Crystal  Symmetry  Case  Functional  Remark  Result
CaNiO2 (calcium nickel oxide)  P4/mmm, No. 123  Vac_O[0], O-rich limit  ML-DFT (r2SCAN)  -  formation energy 4.76 eV
Ta-Pt-Hf compound TaPt4Hf4  P6_3/mmc, No. 194  (0001)-oriented surface  ML-DFT (r2SCAN)  -  work function 3.90 eV
amorphous zirconium tantalum lanthanum oxide (Ta/(Zr+Ta+La) = 0.24, La/(Zr+Ta+La) = 0.17)  -  -  ML-r2SCAN+rVV10  a learned potential made the glass  formation energy -3.56 eV/atom
Er2Cu3Si (erbium copper silicide)  Pmm2, No. 25  -  ML-DFT (r2SCAN)  -  bulk modulus 98 GPa
Ba4LiSbTe3  P3m1, No. 156  (10-10)-oriented surface  ML-DFT (r2SCAN)  -  ionization energy 3.64 eV
monolayer MoS2 on Ru(11-20)  -  -  ML-r2SCAN+rVV10 with HSE06 band edges  this method failed a lab check  electron barrier 0.95 eV
amorphous scandium strontium gallium oxide (Sr/(Sc+Sr+Ga) = 0.17, Ga/(Sc+Sr+Ga) = 0.17)  -  -  ML-r2SCAN+rVV10  a learned potential made the glass  density 4.16 g/cm³
C10H16N6S  P-1, No. 2  S_N  ML-hybrid DFT (HSE06)  further charges may be stable  transition level above valence band (0/-1) 2.99 eV